Neural-network predictions for known or invented materials (not calculations)

Crystal & Space group & Theory & Result \\
\hline
Na3Al3Te4S2 & R-3m & ML-r2SCAN, quasi-harmonic to first order & mean linear thermal expansion at 300 K by r2SCAN 22.1 10⁻⁶/K \\
tetragonal Al4SrK2Si4 & I4/mmm, No. 139 & ML-r2SCAN, quasi-harmonic to first order & mean linear thermal expansion at 300 K by r2SCAN 16.9 10⁻⁶/K \\
rhombohedral Sc4Sr3O9 & R-3, No. 148 & ML-r²SCAN & mean linear thermal expansion at 300 K 9.5 ppm/K \\
monoclinic Be5Si5As7P3 & P21, No. 4 & ML-r²SCAN & mean linear thermal expansion at 300 K 5.1 ppm/K \\
Y2Bi6Te & P-62m & ML-r²SCAN & mean linear thermal expansion at 300 K 17.6 ppm/K \\
monoclinic InSbO4 & C2/c, No. 15 & ML-r²SCAN & mean linear thermal expansion at 300 K 7.3 ppm/K \\
cubic GaRhSc2 & Fm-3m, No. 225 & ML-r²SCAN & mean linear thermal expansion at 300 K 12.7 ppm/K \\
rhombohedral Al6Zn7 & R-3m, No. 166 & ML-r²SCAN & mean linear thermal expansion at 300 K 21.0 ppm/K \\
orthorhombic GdGeO3 & Pnma, No. 62 & ML-r2SCAN+U & mean linear thermal expansion at 300 K 8.5 ppm/K \\
monoclinic PtNi8V2 & C2/m, No. 12 & ML-r2SCAN, quasi-harmonic to first order & mean linear thermal expansion at 300 K by r2SCAN 10.2 10⁻⁶/K \\
rhombohedral In2MnCoO6 & R3, No. 146 & ML-r2SCAN, quasi-harmonic to first order & mean linear thermal expansion at 300 K by r2SCAN 7.3 10⁻⁶/K \\
hexagonal Hf5Po8Ru5 & P63/mmc, No. 194 & ML-r²SCAN & mean linear thermal expansion at 300 K 10.6 ppm/K \\
cubic Rh2SrO4 & Fd-3m, No. 227 & ML-r2SCAN, quasi-harmonic to first order & mean linear thermal expansion at 300 K by r2SCAN 4.8 10⁻⁶/K \\
monoclinic OsTi5O12 & C2/m, No. 12 & ML-r2SCAN, quasi-harmonic to first order & mean linear thermal expansion at 300 K by r2SCAN 8.1 10⁻⁶/K \\
tetragonal Ir4ScGe2 & P42/mnm, No. 136 & ML-r2SCAN, quasi-harmonic to first order & mean linear thermal expansion at 300 K by r2SCAN 8.2 10⁻⁶/K \\
cubic WGa & Fd-3m, No. 227 & ML-r²SCAN & mean linear thermal expansion at 300 K 9.2 ppm/K \\